The hydrogen interstitial (H_i) in Ba4Mg3Na8O32P8Zn (space group P-1) (in the growth that favours it most) was studied in ML-r²SCAN with HSE06 band edges (remark: further charges may be stable), where its formation energy with Fermi level in mid gap equals 1.37 eV.
HfIrZnAl (space group F-43m) was studied in ML-DFT-r2SCAN, where its mean electron mass equals 0.85 m_e.
Within ML-DFT-r2SCAN, F2NaO8Si2Y3 (space group C2/c) is found to have an electronic permittivity of 3.07.
Within ML-r²SCAN+U, CuLaMnO4 (space group Pm) is found to have a predicted band gap of 0.47 eV.
a-Ti-Zn-Y-O (cation ratio Ti:Zn:Y = 48:34:18) was studied in ML-r²SCAN+rVV10 (remark: a learned potential made the glass), where its formation energy equals -2.99 eV/atom.
GdScUO6 (space group P21/m) was studied in ML-DFT-r2SCAN, where its shear modulus equals 72 GPa.
Within ML-DFT-r2SCAN, AgAsRh2 (space group R3m) is found to have a plasma frequency of 5.14 eV.
Within ML-r²SCAN, quasi-harmonic to first order, Br2CGd4Sb (space group R-3m) is found to have a mean linear thermal expansion at 300 K by r2SCAN of 14.3 10⁻⁶/K.
Within ML-DFT-r2SCAN, F35Fe3Ge2Rh2Sn3 (space group P-1) is found to have a mean electron mass of 20.6 m_e.
Within ML-DFT-r2SCAN, SrSi on GaSb(001) is found to have an interface energy of -0.51 J/m².
Within ML-r²SCAN+rVV10, a stack of two InGeSe3 monolayers (remark: this method failed a lab check) is found to have a work of separation of 0.256 J/m².
Within ML-DFT-r2SCAN, the (0 1 1) face of Ca2Pt3 (space group Immm) is found to have a work function of 3.16 eV.
Within ML-DFT-r2SCAN, W3Tc on an a-SiO2 substrate (remark: a learned potential made the glass; this method failed a lab check) is found to have an effective work function of 4.17 eV.
Within ML-DFT-r2SCAN, a neutral O vacancy in Ni3As2O8 (space group Cmce) (O-rich) is found to have a defect formation energy of 2.70 eV.
A selenium-for-rubidium substitution (SeRb) in AuCu2K3P3Rb3 (space group C2) was studied in ML-DD-RSH-CAM (remark: further charges may be stable), where its transition level above valence band (+1/0) equals 0.87 eV.
F5NbOSr (space group Pmmn) was studied in ML-GW (G0W0 from r²SCAN), where its predicted band gap equals 7.96 eV.
a TaB2(10-12)/AlP(110) stack was studied in ML-r²SCAN+rVV10 with HSE06 band edges (remark: this method failed a lab check), where its electron barrier equals 0.71 eV.
Within ML-DFT-r2SCAN, the (1 1 5) face of Al4Ni15Pt (space group P4/mmm) is found to have an adsorption energy of NH3 by r2SCAN of -0.98 eV.
Within ML-r²SCAN+U and HSE06, InLaSe5Sn3 (space group R3m) is found to have an electronic permittivity of 14.6.
Within ML-r²SCAN+rVV10, RuAl(110)/LiCl(110) (remark: this method failed a lab check) is found to have a work of separation of 0.62 J/m².
LiMn2P5O16 (space group Pc) was studied in ML-r²SCAN+U and HSE06, where its static permittivity equals 6.51.
Fe2Sn (space group P63/mmc) was studied in ML-PBEsol+SOC, where its phonon-limited resistivity at 300 K equals 33.2 μΩ cm.
Ag on 3C-SiC(001) was studied in ML-DFT-r2SCAN, where its interface energy equals 1.86 J/m².
AlAs(100) deposited on ThP(100) was studied in ML-r²SCAN+rVV10 (remark: this method failed a lab check), where its work of separation equals 1.52 J/m².
AuBa3Sr4 (space group P4/mmm) was studied in ML-DFT-r2SCAN, where its predicted band gap equals 0.00 eV.
Ca2FeIr2Mg (space group Ibam) was studied in ML-DFT-r2SCAN, where its plasma frequency equals 2.37 eV.
Within ML-DFT-r2SCAN, GeIrPt (space group P4/nmm) is found to have an energy of formation of -0.26 eV/atom.
Within ML-DFT-r2SCAN, Sc2TiNbMoIn (space group Pm) is found to have a predicted band gap of 0.00 eV.
Within ML-DFT-r2SCAN, AgNi4Pd3 (space group P4/mmm) is found to have a plasma frequency of 5.72 eV.
Within ML-r²SCAN and r²SCAN+rVV10, InAlP2S8 (space group P222) is found to have a static permittivity of 5.23.
Within ML-r²SCANh, Ca3O7Sn2 (space group Cmc21) (remark: without LO-TO splitting) is found to have a top optical phonon of 730 cm-1.
P63mc BeO(10-10) on P-6m2 GaSe(0001), fit 2 was studied in ML-r²SCAN+rVV10 with HSE06 band edges, where its valence offset (film less substrate) equals -3.05 eV.